Neither calculated nor measured, every value below is a machine-learned model's estimate of what the named method would find. Some random noise has been added.

Result for a defect pair in zinc-blende BAs with a single P atom replacing B next to an extra Na atom between lattice sites, ML-HSE06 level, neutral complex binding energy: about 0.80 eV.
The short answer is that the ML-HSE06 binding energy (separated minus paired, all defects neutral) for an extra Hf atom between lattice sites next to the Ga-on-Cd substitution in CdTe is 1.0 eV.
Modelling the nearest-neighbour pair of substitutional vanadium on the Te site and a vacancy on the Mo sublattice in monolayer MoTe2 with ML-HSE06, one finds that the neutral complex binding energy is about 2.9 eV.
Density functional theory with ML-HSE06 puts the neutral binding energy (referenced to the two isolated neutral defects, positive if pairing is favoured) for the W_Cu substitutional defect immediately neighbouring P at a site normally held by O in cuprite Cu2O at 1.3 eV.
For the complex binding energy (sum of the two neutral formation energies minus that of the neutral pair) of the F_i defect directly beside a single Se atom replacing O in SiO2, ML-HSE06 yields 0.6 eV.
The entry for interstitial Mn with H at an interstitial site as its nearest neighbour in AlN (P63mc) records the ML-HSE06 pair binding energy (neutral charge states, negative if unbound) as about 1.59 eV.
What does ML-HSE06 give for the neutral-pair binding energy (positive when the pair is more stable than its separate neutral parts) of a defect pair in SrTiO3 with substitutional Li on the Ti site next to one Nb atom in an interstitial position? 5.84 eV.
Density functional theory with ML-HSE06 puts the pair binding energy (neutral charge states, negative if unbound) for the first-neighbour pair formed by an extra Na atom between lattice sites and the Bi_O substitutional defect in anatase TiO2 at 1.3 eV.
System: a complex of a vacancy on the Te sublattice and one H atom adsorbed on the sheet at nearest-neighbour separation in monolayer MoTe2; functional: ML-HSE06; pair binding energy (energy of the isolated neutral defects minus that of the neutral pair): 2.5 eV.
For reference, the ML-HSE06 defect-pair binding energy for zinc-blende InP with one Te atom in place of a host P atom sitting right next to a single Ag interstitial (remark: all defects neutral) is 0.32 eV.
This section concerns the Ga_Zr substitutional defect paired with P substituting for Si at nearest-neighbour distance in ZrSiO4, whose neutral binding energy (referenced to the two isolated neutral defects, positive if pairing is favoured) in ML-HSE06 is about 5.6 eV.
